About these data: all values are estimated by a machine-learned model of the named method and are neither calculated nor measured. Some random noise has been added.

In the surrogate r2SCAN description of the Au/Si(110) heterointerface hosting one beryllium atom in place of a host Si atom (remark: an idealized interface), the segregation energy (minimum dopant energy over interface sites minus its energy within the semiconductor) is -1.35 eV.
The surrogate r2SCAN functional places the impurity-modified work of separation for orthorhombic perovskite-type YAlO₃(100) coated with RuAl(110), with 5.3e14 manganese atoms per square centimetre at the boundary (remark: not checked against measurements) at about 1.5 J/m^2.
According to surrogate r2SCAN, the minimum segregation energy (interface minus semiconductor interior, at the most favourable site) for aluminum on the Ge sublattice at the interface between TiSi and Ge(110) (remark: an idealized interface) equals -0.9 eV.
For Mo(110) on Sr-ended orthorhombic perovskite-type SrHfO₃(101) with 3.0 atoms/nm² of oxygen between them (remark: this method failed a lab check: a work of adhesion's change between two substrates), the work of separation (relaxed, with the impurity staying on whichever surface gives the lower energy) at the surrogate r²SCAN+rVV10 level of theory is 1.1 J/m^2.
Within the surrogate r²SCAN+rVV10 approximation, the relaxed work of separation for a film of CuZn(110) on CuAl2-type Ni₂B(101) with chlorine impurities at 1.3e15 cm⁻² at the interface (remark: this method has passed no lab check, and failed one on pairs that react) takes the value 1.73 J/m^2.
For the segregation energy (dopant energy at the best interface site minus that inside the semiconductor) for molybdenum at an interstitial site placed at the Zr₂Si (relaxed from COD 2310931)-on-Si(111) interface (remark: an idealized interface), the surrogate r2SCAN value is -1.8 eV.
